At the ML-r2SCAN level, C2 Pb1 S3 Y6 (space group C2/m) shows an interband ε2 (2 eV) of 8.4.
At the ML-r2SCAN level, As1 Nd1 Sc1 (space group I4/mmm) shows an isochoric specific heat at 298 K of 0.272 J/(g K).
According to ML-r²SCAN+rVV10, Rh(001) in contact with Sr-ended orthorhombic perovskite-structured SrSnO$_{3}$(010) has a spacing of 2.34 Å.
At the ML-r²SCAN+rVV10 level, Ti$_{2}$AlN(0001) (P6$_{3}$/mmc) grown on Al$_{2}$O$_{3}$(01-12) (R-3c) shows an interface dipole of 1.85 eV.